In place of calculations or measurements, all entries below give a machine-learned model's estimate of what the named method would yield. Some random noise has been added.

Using ML-estimated DFT-r2SCAN, we find that the segregation energy per atom (most stable interface position minus a position inside the semiconductor) for an interstitial palladium atom at the plane of contact between VIr<sub>3</sub> and Si(111) (remark: an idealized interface) is -2.0 eV.
Note on a substitutional zinc atom at the Si(001) face beneath a layer of BaSi (relaxed from COD 2311051) (remark: an idealized interface): interface segregation energy with ML-estimated DFT-r2SCAN is about -2.10 eV.
At the ML-estimated DFT-r2SCAN level, the segregation energy (dopant energy at the best interface site minus that inside the semiconductor) for the Sn_Si substitutional defect in the interfacial region of Ti<sub>3</sub>Pt<sub>5</sub>/Si(110) (remark: an idealized interface) is -0.5 eV.
The ML-estimated DFT-r2SCAN value of the segregation energy (minimum dopant energy over interface sites minus its energy within the semiconductor) for the zirconium interstitial at an interface site in the K/SiGe(110) stack (remark: an idealized interface) is -2.2 eV.
With exchange and correlation described by ML-estimated DFT-r2SCAN, the dopant segregation energy for interstitial manganese at the interface of Ir<sub>2</sub>Si on Ge(001) (remark: an idealized interface) is -2.97 eV.
Result for antimony at a site normally held by Si at the Si(111) face beneath a layer of Ti<sub>3</sub>Rh<sub>5</sub> (remark: an idealized interface), ML-estimated DFT-r2SCAN level, interface segregation energy (lowest-energy interface site minus semiconductor bulk site): about -1.1 eV.
The segregation energy obtained with ML-estimated DFT-r2SCAN for the copper interstitial placed at the Li (bcc)-on-Ge(110) interface (remark: an idealized interface) is about -1.07 eV.
With ML-estimated DFT-r2SCAN, the best-site segregation energy (interface minus semiconductor interior) for an extra chromium atom between lattice sites at the interface of Cu<sub>3</sub>Se<sub>2</sub> on Si(001) (remark: an idealized interface) is about -0.72 eV.
Estimated solute segregation energy (energy with the dopant at its preferred interface site less that with it in the semiconductor) for the C_Si substitutional defect at the interface of SiGe(110) with an overlayer of K (remark: an idealized interface) (ML-estimated DFT-r2SCAN): -1.1 eV.
With the ML-estimated DFT-r2SCAN functional, the best-site segregation energy for indium at a site normally held by Si where Ru meets SiGe(001) (remark: an idealized interface) works out to -0.43 eV.
Checked the ML-estimated DFT-r2SCAN dopant segregation energy for platinum at an interstitial site at the buried interface of Li-covered Ge(001) (remark: an idealized interface) and got -1.8 eV.
With exchange and correlation described by ML-estimated DFT-r2SCAN, the solute segregation energy (energy with the dopant at its preferred interface site less that with it in the semiconductor) for the manganese interstitial at the boundary between Ge(111) and a film of Zr<sub>5</sub>Ge<sub>3</sub> (remark: an idealized interface) is -2.9 eV.
With the ML-estimated DFT-r2SCAN functional, the segregation energy per atom (most stable interface position minus a position inside the semiconductor) for substitutional magnesium on the Ge site located at the Ge(111)/Na boundary (remark: an idealized interface) works out to -0.81 eV.
For the interfacial segregation energy (energy at the preferred interface site, taking the semiconductor interior as zero) of gallium occupying one Ge site at the junction of Ru and Ge(001) (remark: an idealized interface), ML-estimated DFT-r2SCAN yields -0.68 eV.
For the YGe/Si(110) heterointerface hosting substitutional boron on the Si site (remark: an idealized interface), we find the ML-estimated DFT-r2SCAN segregation energy per dopant atom to be -1.3 eV.
If you need the interface segregation energy for a single aluminum atom replacing Si at the interface that Si<sub>3</sub>Ge(001) forms with HfO<sub>2</sub> (remark: an idealized interface; a learned potential made the glass), ML-estimated DFT-r2SCAN gives -1.1 eV.
The segregation energy (negative when the best interface site is more stable than a site inside the semiconductor) for substitutional germanium at the interface of Si(111) with an overlayer of LaOs<sub>2</sub> (remark: an idealized interface), according to ML-estimated DFT-r2SCAN, is -0.3 eV.
